| Crystal | Symmetry | Functional | Remark | Result |
|---|---|---|---|---|
| orthorhombic Ba3Ta4ZnO14 | P2_12_12_1, #19 | ML-r2SCAN | - | incompressibility 133 GPa |
| monoclinic Rb3BiF6 | P2_1/c, #14 | ML-r2SCAN+rVV10 | - | hole mass 6.0 m_0 |
| HfPd3 on BAs(001) | - | ML-r2SCAN | - | interface energy E_int 1.27 J m⁻² |
| Ga-doped Cu at 850 K | - | ML-r2SCAN | - | ΔG_seg (bulk → GB) -0.22 eV |
| amorphous (Ta2O5)0.19(WO3)0.345(TiO2)0.31(BaO)0.155 | - | ML-r2SCAN with HSE06's shift | a learned potential made the glass; this method failed a lab check | estimated optical gap E_opt from Tauc extrapolation 4.20 eV |
| monoclinic NH4B(HTlO2)Cl2 | C2/c, #15 | ML-HSE06 | - | clamped-ion dielectric permittivity ε(∞) 3.03 |
| amorphous (SiO2)0.649(Y2O3)0.216(Al2O3)0.135 | - | ML-r2SCAN with HSE06's shift | a learned potential made the glass; this method failed a lab check | estimated optical gap E_opt from Tauc extrapolation 6.41 eV |
| triclinic GdIn31O48 | P1, #1 | ML-r2SCAN | - | incompressibility 168 GPa |
| YB12/GaAs(001) | - | ML-r2SCAN | - | interface energy E_int 1.61 J m⁻² |
| BaRhH5 | Pbcm | ML-HSE06 | - | estimated bandgap energy 2.67 eV |
| Fm-3m NaCl(100) on F-43m NbRuSb(110) | - | ML-r2SCAN+rVV10 | this method failed a lab check | ideal work of separation (W_sep) 0.51 J m⁻² |
| tetragonal HoMg2Bi2 | I4/mmm, #139 | ML-r2SCAN | - | heat of formation -0.42 eV per atom |